Source of all values: a machine-learned model estimating the named method's output, not calculations or measurements. Some random noise has been added.

Within the surrogate HSE approximation, the trapping energy (energy released when the neutral cluster binds one more neutral interstitial) for diamond-cubic Ge (Fd-3m) containing interstitial Cl attached to the vacancy-dopant cluster BV takes the value 3.1 eV.
Surrogate HSE | a monovacancy with one Bi and two As substituted in its first shell in diamond-cubic Ge (Fd-3m) | total association energy (energy released when the vacancy and all dopants come together, all species neutral) | 4.5 eV
Result for Mg on Ge's site next to interstitial Ti in diamond-cubic Ge (Fd-3m), surrogate HSE level, pair binding energy for neutral pair from neutral constituents (positive if bound): 2.2 eV.
When an interface between Sr and SiGe(001) containing one Cr atom in an interstitial position (remark: an idealized interface) is treated with surrogate r²SCAN, the interface segregation energy is -0.92 eV.
Within the surrogate HSE approximation, the binding energy (positive if they attract) (between neutral defects) for a Sc_La-Sb_La pair in hexagonal La2O3 takes the value 0.7 eV.
With the surrogate HSE functional, the binding energy Eb (neutral pair from neutral constituents, > 0 is attractive) for Be on Ti's site next to interstitial Li in rutile TiO2 (P42/mnm) works out to 4.3 eV.
In the surrogate r²SCAN description of an extra Li atom between lattice sites at the Si(001) face beneath a layer of Hf2Pd (relaxed from COD 1522586) (remark: an idealized interface), the segregation energy (final minus initial energy as the dopant leaves the semiconductor interior for the best interface site) is -0.7 eV.
The surrogate HSE pairing energy for neutral defects (positive means attraction) for Pt_Si-Sᵢ in zincblende SiGe (F-43m, cubic, an ordered alloy) is 0.6 eV.
Method: surrogate r2SCAN+rVV10; property: relaxed separation work; structure: an interface holding an amount of Cl equivalent to 0.56 ML between Nb(110) and Si-terminated X1 oxyorthosilicate-type La2SiO5(010) (remark: this method failed a lab check: a work of adhesion's change between two substrates); value: 0.4 J/m2.
Turning to Sn on N's site next to Y on N's site in Si2N2O (Cmc21), the surrogate HSE pair binding energy (neutral defects, positive = bound) amounts to 1.40 eV.
For a system consisting of a Bi dopant on an O site paired with a Sb dopant on an O site in cubic indium(III) oxide, the surrogate HSE pair binding energy (isolated defects minus complex) for neutral pair from neutral constituents is about 0.6 eV.
In the surrogate HSE description of the Co-W pair (Co_Ge–W_Ge) in zincblende SiGe (ordered alloy), the binding energy for neutral defects (energy released on pairing) is about 0.1 eV.
The table lists the surrogate HSE vacancy-dopant cluster binding energy (amount by which the neutral cluster lies below all its isolated neutral parts) for a vacancy with three Ga and one Si on neighbouring lattice sites in Ge as about 1.47 eV.
Within the surrogate HSE approximation, the binding energy of the complex for neutral pair from neutral constituents (positive = bound) for a pair made of copper replacing zinc and the oxygen self-interstitial in zinc monoxide (ZnO) takes the value 0.6 eV.
At the surrogate HSE level, the association energy (energy released on pairing) for neutral pair from neutral constituents for Li in an interstitial position adjacent to N in an interstitial position in zincblende GaP is 2.3 eV.
